Machine-learning estimates, not calculations

* R3c BiFeO3(11-20) on P63/mmc WS2(0001): surrogate r2SCAN+rVV10 W_sep 0.35 J m⁻²
* BiTi₈O₇(010)/Ca₂Si(001): surrogate r2SCAN+rVV10 (remark: this method failed a lab check: work of separation) W_sep 1.57 J m⁻²